Surrogate-model predictions

## 4H-SiC, substitutional germanium on the carbon sublattice beside aluminum substituting for carbon
estimated HSE06 results
remark: shallow levels aren't counted
position of the +1/0 level above the VBM: 1.16 eV

## silicon, nearest-neighbor pair of an O atom at an interstitial site and Ag in place of one Si atom
surrogate HSE06 results
pair binding energy (Ag_Si(-1) + O_i(0) → Ag_Si–O_i(-1)): 0.5 eV